formula	space group	functional	result
Ag2Pd3Ni	P4/mmm	ML-r²SCAN	plasma frequency 5.81 eV
NaYSn2P4S12	P1	ML-HSE06	estimated band gap 2.92 eV